Surrogate-model predictions

Within surrogate r2SCAN+rVV10, Sr (001) on a HfGeO4 (001) (scheelite structure) substrate (remark: this method failed a lab check: a work of adhesion's change between two substrates) is found to have a work of interfacial separation per unit area of 2.23 J/m².
tetragonal Y2BiO2 (001) on top of trigonal NiTe2 (0001) was studied in surrogate r2SCAN+rVV10, where its interface separation energy equals 2.05 J/m².
cubic SiGe (110) on top of cubic Li2Te (110) was studied in surrogate r2SCAN+rVV10, where its interface separation energy equals 0.83 J/m².
Aem2 Ta3S2(010) on P-6m2 ZrTe(10-10) was studied in surrogate r2SCAN+rVV10, where its interface separation energy equals 0.27 J/m².
Within surrogate r2SCAN+rVV10, Im-3m Nb(110) on P63/mmc Na3As(10-10) (remark: this method failed a lab check: work of separation) is found to have an interface separation energy of 1.16 J/m².
Within surrogate r2SCAN+rVV10, B2 ErMg (100) on top of orthorhombic LaFeO3 (100) (remark: this method failed a lab check: work of separation) is found to have an interface separation energy of 2.92 J/m².
Within surrogate r2SCAN+rVV10, orthorhombic Ag3Sn (100) on top of cubic V3Ge (110) is found to have an interface separation energy of 3.06 J/m².
rhombohedral Ca2Pt3O8 (0001) on top of rhombohedral Tl2O (0001) was studied in surrogate r2SCAN+rVV10, where its interface separation energy equals 0.49 J/m².
Within surrogate r2SCAN+rVV10, P63/mmc Ho(0001) on I4/mmm TiH2(101) is found to have an interface separation energy of 2.42 J/m².
Within surrogate r2SCAN+rVV10, R-3m Sr3V2O8(01-12) on P21 HfZrO4(001) [ferroelectric hafnia (100)] is found to have an interface separation energy of 1.14 J/m².
hexagonal TaB2 (10-12) on top of cubic InSb (110) was studied in surrogate r2SCAN+rVV10 (remark: this method failed a lab check: work of separation), where its interface separation energy equals 2.01 J/m².
Within surrogate r2SCAN+rVV10, orthorhombic RuB2 (001) on top of antiperovskite Na3OCl (100) (remark: this method failed a lab check: work of separation) is found to have an interface separation energy of 1.81 J/m².
cubic LaMg2 (111) on top of fcc Pd (100) was studied in surrogate r2SCAN+rVV10, where its interface separation energy equals 4.1 J/m².
fcc Ac (111) on top of hexagonal ZrB2 (10-11) was studied in surrogate r2SCAN+rVV10, where its interface separation energy equals 2.31 J/m².
orthorhombic PtSi (101) on top of trigonal CuScS2 (11-20) was studied in surrogate r2SCAN+rVV10 (remark: this method failed a lab check: work of separation), where its interface separation energy equals 1.22 J/m².
hexagonal Hf (0001) on top of orthorhombic PtGe (001) was studied in surrogate r2SCAN+rVV10, where its interface separation energy equals 3.76 J/m².
Within surrogate r2SCAN+rVV10, cubic Ir (100) on top of marcasite-type CuSe2 (101) is found to have an interface separation energy of 3.14 J/m².
Within surrogate r2SCAN+rVV10, Pm-3m YMg(111) on R-3m LiRhO2(0001) (remark: this method failed a lab check: work of separation) is found to have an interface separation energy of 2.33 J/m².
I-42d CuGaSe2(101) on I4/mmm Sr2TiO4(110) was studied in surrogate r2SCAN+rVV10, where its interface separation energy equals 1.12 J/m².
hexagonal Tc (10-10) on top of orthorhombic InS (010) was studied in surrogate r2SCAN+rVV10 (remark: this method failed a lab check: work of separation), where its interface separation energy equals 2.94 J/m².
Within surrogate r2SCAN+rVV10, tetragonal BaTiO3 (210) on top of orthorhombic CaCl2 (110) is found to have an interface separation energy of 0.96 J/m².
Within surrogate r2SCAN+rVV10, hexagonal Ru (10-10) on top of hexagonal Ti (0001) is found to have an interface separation energy of 6.09 J/m².
Within surrogate r2SCAN+rVV10, orthorhombic Al4CO4 (010) on top of orthorhombic Zn2SnO4 (010) [spinel (110)] is found to have an interface separation energy of 2.02 J/m².
cubic SrMg (111) on top of monoclinic ScNbO4 (110) was studied in surrogate r2SCAN+rVV10 (remark: this method failed a lab check: work of separation), where its interface separation energy equals 1.43 J/m².